Approximate values: calculated results with some random noise added.

Approximate HSE06 binding energy (positive if they attract) (between neutral defects) for a hydrogen–oxygen defect pair (H_i–O_i) in quartz (SiO2) (P3_221): about 3.8 eV.
Entry for vacancy-assisted diffusion of substitutional tin on niobium sites in Nb: approximate r2SCAN top of the highest hop in which the guest moves = 0.7 eV.
The segregation energy (from the interior of Si0.75Ge0.25) for Si0.75Ge0.25 on (001) Si with Al substitution for either Ge or Si at the interface (1.69 × 10¹⁴ atoms per square centimeter) (remark: the alloy is an ordered stand-in), according to approximate HSE06, is about 0.0 eV.
The top of the highest hop in which the guest moves that approximate r2SCAN assigns to vacancy-assisted diffusion of substitutional tellurium on arsenic sites in GaAs (2- charge state) is about 3.2 eV.
We report the approximate HSE06 binding energy (positive if they attract) (between neutral defects) for an aluminum–vacancy defect pair (AlSc–VSc) in cubic Sc2O3 as about -0.08 eV.
Note that the approximate r2SCAN binding energy (positive if they attract) (F_O(0) + P_Si(+1) → F_O–P_Si(+1)) for a fluorine–phosphorus defect pair (FO–PSi) in sinoite (Si2N2O) (remark: the host may rearrange around F_O(0)) is 1.1 eV.
The approximate HSE06 data give the binding energy (positive if they attract) (between neutral defects) for a nitrogen–sulfur defect pair (NP–SP) in GaP as about 0.31 eV.
With exchange and correlation described by approximate PBE0, the transition level above valence band (-2/-4) for a nitrogen–nitrogen defect pair (N_i–N_i) in AlN (remark: the host may rearrange around N_i–N_i(-4); N_i–N_i(-4) may not be converged) is about 5.22 eV.
The approximate HSE06 number for the binding energy (positive if they attract) (between neutral defects) of a sodium–sodium defect pair (NaCa–NaCa) in cubic CaF2 is about 0.7 eV.
The predicted electron barrier from the first layer into the second for a Si0.875Ge0.125/Ge heterostructure, (001) orientation, at the in-plane lattice constant of Ge, using approximate HSE06 with spin–orbit coupling, is 0.55 eV.
The metastable transition level below conduction band (0/-1) obtained with approximate HSE06 for a vacancy–vacancy defect pair (VGa–VP) in GaP is 0.80 eV.
The predicted migration barrier (within the (0 0 1) plane) for interstitial tungsten diffusion in wurtzite BeO (2+ charge state, unpaired electrons: 2), using approximate HSE06, is about 1.8 eV.
Approximate HSE06 transition level above valence band (+2/+1) for Sr on Hf's site next to Ta on Hf's site in HfZrO4 (Pc, an ordered alloy) (remark: the host may rearrange around Sr_Hf–Ta_Hf(+2); the host may rearrange around Sr_Hf–Ta_Hf(+1)): 0.87 eV.
For the binding energy (positive if they attract) (N_O(-1) + Zr_Sc(+1) → N_O–Zr_Sc(0)) of a nitrogen–zirconium defect pair (NO–ZrSc) in bixbyite Sc2O3, approximate r2SCAN yields 0.21 eV.
For the Pmc2_1 InGaN2(110) [wurtzite (10-10)]/P4_2/mnm MgF2(101) interface, the valence offset (film less substrate) expected from approximate r2SCAN+rVV10 with HSE06 band edges is about 4.79 eV.
